Estimated by a model fitted to DFT

We ran estimated DFT-HSE06 on the Ge_Si-O_Si associate in 4H-SiC (remark: shallow levels aren't counted) and found that its transition level above valence band (-1/-2) is 3.03 eV.